These calculated values have been blurred a little, so none is exact.

For the trap level E_t − E_v (0/1−) of Al replacing Si next to an interstitial O atom in 4H-SiC (P6_3mc, #186), approximate DFT (r2SCAN) yields 1.6 eV.
For Pt hopping between interstitial positions in corundum Al2O3 (R-3c, #167, charge state +2, unpaired electrons: 2) (remark: If the spin changes on the way, to 0 unpaired electrons, the barrier in r2SCAN could be as low as 1.50 eV; If the spin changes on the way, to 0 unpaired electrons, the barrier in HSE06 could be as low as 1.47 eV), the approximate hybrid DFT (HSE06) 3D migration energy barrier E_m is 2.53 eV.
We consider a BiOCl/BiITe van der Waals heterostructure, for which the approximate r²SCAN+rVV10 with HSE06 band edges band offset CBM(BiOCl) − CBM(BiITe) is -0.54 eV.
Evaluating the association energy (energy released on pairing) for neutral pair from neutral constituents for B replacing Si next to a N-site vacancy in sinoite (Si2N2O) (remark: B_Si–v_N can rearrange into a lower defect; v_N(0) can rearrange into a lower defect; v_N can rearrange into a lower defect) with approximate hybrid DFT (HSE06) gives about 4.87 eV.
Using approximate r²SCAN+rVV10, we find that the energy per unit area to separate the interface into unrelaxed slabs for a Td-WTe2 contact to ML PbI2 is 0.15 J/m2.
Modelling C replacing Ga next to In replacing Ga in GaN with approximate DFT (r2SCAN), one finds that the trap level E_t − E_v (2+/1+) is 0.0 eV.
According to approximate r²SCAN+rVV10, the work of interfacial separation per unit area for Ni(111)/Ti-terminated Ti2SC(0001) equals about 5.2 J/m2.
For the Ge/Si0.25Ge0.75(001) heterojunction with an interfacial Ge or Si atom replaced by Sn (at a coverage of 1.59 × 10¹⁴ atoms cm⁻²) (remark: the alloy is an ordered stand-in), approximate hybrid DFT (HSE06) gives the E(Ge site, 1st atomic layer of Ge) − E(main interface site) as about 0.00 eV.
